Q: What does ML-r2SCAN+rVV10 give for a neutral Br vacancy defect in KPbYBr6 in P-31c (bromine-rich environment)?
A: The defect formation energy is 3.52 eV.

Q: What does ML-r2SCAN+rVV10 give for a neutral Se vacancy defect in In3PSe2S in Cm (selenium-rich environment)?
A: The defect formation energy is 1.66 eV.

Task: estimate the ML-r2SCAN+rVV10 result for a neutral Se vacancy defect in La2Bi2Sb2Se3 in R-3 (selenium-rich environment).
Answer: defect formation energy 3.31 eV

Q: What does ML-r²SCAN give for a neutral O vacancy defect in CaCePa2O8 in I-4m2 (oxygen-rich environment)?
A: The defect formation energy is 4.11 eV.

Task: estimate the ML-HSE06 result for a neutral S vacancy defect in Ag2MgGeS4 in Pmn21 (sulfur-rich environment).
Answer: defect formation energy 2.10 eV

Task: estimate the ML-r2SCAN+rVV10 result for a neutral O vacancy defect in burnt lime in Fm-3m (oxygen-rich environment).
Answer: defect formation energy 7.32 eV

Q: What does ML-r²SCAN give for a neutral Cr vacancy defect in Y2Cr2C3 in C2/m (chromium-rich environment)?
A: The defect formation energy is 2.79 eV.

Task: estimate the ML-r²SCAN result for a neutral Fe vacancy in LaRhFe in Pnma (Fe-rich).
Answer: defect formation energy 0.57 eV

Q: What does ML-r2SCAN+rVV10 give for a neutral Te vacancy in AgZnInTe3 in I-42d (Te-rich)?
A: The defect formation energy is 2.16 eV.

Task: estimate the ML-r²SCAN result for a neutral Ir vacancy defect in Ti3Ir in Pm-3n (iridium-rich environment).
Answer: defect formation energy 5.17 eV

Task: estimate the ML-r²SCAN result for a neutral Ca vacancy defect in Ca3Sc4As6O24 in P-31m (calcium-rich environment).
Answer: defect formation energy 11.48 eV

Q: What does ML-r²SCAN give for a neutral Pt vacancy in FeNi9Pt2 in P4/mmm (Pt-rich)?
A: The defect formation energy is 2.19 eV.

Q: What does ML-r2SCAN+U give for a neutral Mo vacancy defect in Mo7(PSe4)6 in P-1 (molybdenum-rich environment)?
A: The defect formation energy is 3.80 eV.

Q: What does ML-r²SCAN give for a neutral Se vacancy defect in Ba2SnSe3F2 in Pnma (selenium-rich environment)?
A: The defect formation energy is 1.62 eV.

Task: estimate the ML-r2SCAN+rVV10 result for a neutral Se vacancy defect in YSb3Se6 in Pbca (selenium-rich environment).
Answer: defect formation energy 1.63 eV

Task: estimate the ML-r²SCAN result for a neutral N vacancy defect in Zr3MoN4 in Pm-3m (nitrogen-rich environment).
Answer: defect formation energy 1.46 eV

Q: What does ML-r²SCAN give for a neutral Sc vacancy defect in Sc2Ti6N7 in P4332 (scandium-rich environment)?
A: The defect formation energy is 3.97 eV.

Q: What does ML-r²SCAN give for a neutral Au vacancy in Mg3Au in I-42m (Au-rich)?
A: The defect formation energy is 2.36 eV.

Task: estimate the ML-r²SCAN result for a neutral Sn vacancy in VSn2 in P63/m (Sn-rich).
Answer: defect formation energy 1.28 eV

Task: estimate the ML-r2SCAN+rVV10 result for a neutral Mo vacancy defect in Mo2OS3 in Pm (molybdenum-rich environment).
Answer: defect formation energy 6.85 eV

Q: What does ML-r²SCAN give for a neutral Lu vacancy defect in Dy3LuO6 in Ia-3 (lutetium-rich environment)?
A: The defect formation energy is 14.52 eV.

Task: estimate the ML-r2SCAN+rVV10 result for a neutral Ho vacancy defect in Rb3CeHo2S6 in C2/m (holmium-rich environment).
Answer: defect formation energy 6.41 eV

Q: What does ML-r²SCAN give for a neutral N vacancy defect in Ta3HfN2 in P-3m1 (nitrogen-rich environment)?
A: The defect formation energy is 3.09 eV.

Task: estimate the ML-r²SCAN result for a neutral W vacancy defect in WNi4Pt4 in I4/mmm (tungsten-rich environment).
Answer: defect formation energy 2.12 eV